Estimates for ideal, clean interfaces

When cubic BaZrO$_{3}$(100) on top of tetragonal Cu$_{2}$CdGeSe$_{4}$(001) is calculated with estimated r2SCAN+rVV10, the work of interfacial separation is 0.85 J/m^2.
When TiSi$_{2}$(010) (Fddd) on top of cubic SrCl$_{2}$(111) is calculated with estimated r2SCAN+rVV10 (remark: this method failed a lab check: work of separation), the work of interfacial separation is 0.77 J/m^2.
When orthorhombic ZrSi$_{2}$(001) on top of tetragonal TiAl$_{3}$(001) is calculated with estimated r2SCAN+rVV10, the work of interfacial separation is 3.11 J/m^2.
We ran estimated r2SCAN+rVV10 on Pmn21 AgCd2GaS4(100) on Pm-3m Mg3NF3(100) and found that its work of interfacial separation is 0.62 J/m^2.
When monoclinic ZrTe$_{3}$(001) on top of tetragonal Mo$_{2}$N(001) is calculated with estimated r2SCAN+rVV10, the work of interfacial separation is 1.59 J/m^2.
When cubic NbN(100) on top of monoclinic As$_{2}$Se$_{3}$(010) is calculated with estimated r2SCAN+rVV10 (remark: this method failed a lab check: work of separation), the work of interfacial separation is 0.69 J/m^2.
When Fm-3m YB12(100) on C2/c Y2MoO6(100) is calculated with estimated r2SCAN+rVV10 (remark: this method failed a lab check: work of separation), the work of interfacial separation is 2.11 J/m^2.
When orthorhombic CuTe(001) on top of hexagonal LaCu$_{2}$(10$\bar{1}$1) is calculated with estimated r2SCAN+rVV10, the work of interfacial separation is 1.46 J/m^2.
We ran estimated r2SCAN+rVV10 on trigonal GaPO$_{4}$(0001) on top of trigonal SrGeTeO$_{6}$(0001) and found that its work of interfacial separation is 2 J/m^2.
When Pna21 MgGeN2(100) on I4/mmm Sr2TiO4(001) is calculated with estimated r2SCAN+rVV10, the work of interfacial separation is 1.32 J/m^2.
We ran estimated r2SCAN+rVV10 on cubic ScNi$_{2}$(100) on top of cubic NbC(100) and found that its work of interfacial separation is 3.04 J/m^2.
When tetragonal Mn$_{2}$Au(001) on top of cubic CaF$_{2}$(111) is calculated with estimated r2SCAN+rVV10 (remark: this method failed a lab check: work of separation), the work of interfacial separation is 0.71 J/m^2.
When Pnnm NiSb2(101) on P63/mmc Ru(0001) is calculated with estimated r2SCAN+rVV10, the work of interfacial separation is 2.71 J/m^2.
We ran estimated r2SCAN+rVV10 on tetragonal Hf$_{5}$Te$_{4}$(110) on top of hexagonal GaN(11$\bar{2}$0) (remark: this method failed a lab check: work of separation) and found that its work of interfacial separation is 1.34 J/m^2.
We ran estimated r2SCAN+rVV10 on P4/mcc NbTe4(100) on Fm-3m CoO(100) (remark: this method failed a lab check: work of separation) and found that its work of interfacial separation is 0.7 J/m^2.
We ran estimated r2SCAN+rVV10 on hexagonal Hf(10$\bar{1}$1) on top of cubic TiC(100) and found that its work of interfacial separation is 3.86 J/m^2.
When cubic Na(100) on top of tetragonal NbPd$_{3}$(001) is calculated with estimated r2SCAN+rVV10, the work of interfacial separation is 1.5 J/m^2.
When rhombohedral NaYS$_{2}$(0001) on top of orthorhombic TlI(111) is calculated with estimated r2SCAN+rVV10, the work of interfacial separation is 0.5 J/m^2.
When monoclinic Pd$_{5}$B$_{2}$(100) on top of cubic GaAs(110) is calculated with estimated r2SCAN+rVV10 (remark: this method failed a lab check: work of separation), the work of interfacial separation is 1.75 J/m^2.
When monoclinic ScNbO$_{4}$(010) on top of cubic C(110) is calculated with estimated r2SCAN+rVV10, the work of interfacial separation is 0.92 J/m^2.
We ran estimated r2SCAN+rVV10 on Fm-3m Pt(111) on R-3m HgIn(01-12) and found that its work of interfacial separation is 2.87 J/m^2.
We ran estimated r2SCAN+rVV10 on hexagonal Pt$_{2}$Ge(10$\bar{1}$0) on top of cubic AlAs(110) (remark: this method failed a lab check: work of separation) and found that its work of interfacial separation is 2.01 J/m^2.
When tetragonal MgF$_{2}$(100) on top of cubic AlAs(110) is calculated with estimated r2SCAN+rVV10, the work of interfacial separation is 0.6 J/m^2.
When cubic K$_{2}$SiF$_{6}$(110) on top of orthorhombic SrHfO$_{3}$(101) is calculated with estimated r2SCAN+rVV10, the work of interfacial separation is 0.57 J/m^2.